Estimated by a model fitted to DFT

formula, theory, work of separation [J/m²]
film of tetragonal ZrS (001) on rock-salt GdSb (100), surrogate r2SCAN+rVV10, 1.25
film of orthorhombic CoB (001) on L12 HfIr3 (100), surrogate r2SCAN+rVV10, 4.9